Estimates for ideal, clean interfaces

* Fm-3m Ir(111) on Cmc21 Gd3GaO6(110): ML-estimated r²SCAN+rVV10 (remark: this method failed a lab check: work of separation) work of separation 1.42 J/m²
* Pd4Se(100) on a Nb3Pt(110) substrate: ML-estimated r²SCAN+rVV10 work of separation 4.89 J/m²
* Nb2Se(001) on a BAs(100) substrate: ML-estimated r²SCAN+rVV10 (remark: this method failed a lab check: work of separation) work of separation 1.35 J/m²
* Rh(100) on a Zr2Si(001) substrate: ML-estimated r²SCAN+rVV10 work of separation 5.39 J/m²
* CuZn(110)/matlockite-type LaOCl(001) interface: ML-estimated r²SCAN+rVV10 (remark: this method failed a lab check: a work of adhesion's change between two substrates) work of separation 0.4 J/m²
* NdAlO3(10-14) on a LaTaO4(100) substrate: ML-estimated r²SCAN+rVV10 work of separation 1.63 J/m²
* Zr(0001)/N-terminated TaN(0001) (tungsten carbide type) interface: ML-estimated r²SCAN+rVV10 (remark: this method has passed no lab check, and failed one on pairs that react) work of separation 6.9 J/m²
* I41md NbAs(101) on R-3m Ti8C5(0001): ML-estimated r²SCAN+rVV10 work of separation 4.05 J/m²
* PbI2(0001) on a ScF3(110) substrate: ML-estimated r²SCAN+rVV10 work of separation 0.17 J/m²
* Hf(10-10) on a hexagonal La(0001) substrate: ML-estimated r²SCAN+rVV10 work of separation 2.63 J/m²
* P6222 NbSi2(10-10) on P-4m2 AlInP2(112) [zincblende (110)]: ML-estimated r²SCAN+rVV10 (remark: this method failed a lab check: work of separation) work of separation 1.67 J/m²
* Immm CsO(011) on P-3m1 La2O2Se(0001): ML-estimated r²SCAN+rVV10 work of separation 0.2 J/m²
* I4/mmm In(001) on P-3m1 La2O3(01-11): ML-estimated r²SCAN+rVV10 (remark: this method failed a lab check: work of separation) work of separation 0.6 J/m²
* P63mc MoN(11-20) on Pm-3m NdHg(110): ML-estimated r²SCAN+rVV10 work of separation 2.99 J/m²
* AgMg(110)/CrB-type VB(101) interface: ML-estimated r²SCAN+rVV10 (remark: this method has passed no lab check, and failed one on pairs that react) work of separation 2.46 J/m²
* Mo3B2(110) on a SrH2(011) substrate: ML-estimated r²SCAN+rVV10 (remark: this method failed a lab check: work of separation) work of separation 1.88 J/m²